* K2TeClF5 (P21/c): ML-DFT-r2SCAN electronic permittivity 2.27
* Cs7InAs8S16 (P1, triclinic): ML-DFT-r2SCAN electronic permittivity by r2SCAN 4.46
* Li2GaBO4 (I-4, tetragonal): ML-DFT-r2SCAN electronic permittivity 2.98
* RbTmS2 (R-3m, rhombohedral): ML-HSEsol electronic permittivity 4.34
* Ba2PtF6 (R-3, rhombohedral): ML-r2SCAN and r2SCAN+rVV10 electronic permittivity 2.73
* K3Sr2Cl7 (I4/mmm, tetragonal): ML-DFT-HSE06 electronic permittivity 2.31
* Cs2SnAs2 (Ibam, orthorhombic): ML-DFT-r2SCAN electronic permittivity 5.78
* Ca3Pt2O7 (Cmc2_1, orthorhombic): ML-DFT-r2SCAN electronic permittivity 6.77
* Sm3Ta3Si2GeO18 (P312, trigonal): ML-DFT-r2SCAN electronic permittivity 3.91
* Zr2TiAs2P4S9 (Fdd2, orthorhombic): ML-HSE06, on the structure from r2SCAN+rVV10 electronic permittivity in HSE06 7.96
* Ra4Ba2Hf5TiO18 (P-3m1, trigonal): ML-DFT-r2SCAN electronic permittivity by r2SCAN 4.67
* Sr2InN3 (P-1): ML-r2SCAN and HSE06 electronic permittivity 5.85
* CoAl2S4 (I-4, tetragonal): ML-DFT-HSE06 electronic permittivity 4.90
* BaZrV2O8 (C2/m, monoclinic): ML-DFT-r2SCAN electronic permittivity 3.60
* Hg2Bi5P3Se3O2 (C2, monoclinic): ML-DFT-HSE06 electronic permittivity 12.4
* In3Al8AsP12 (P1): ML-DFT-HSE06 electronic permittivity 8.6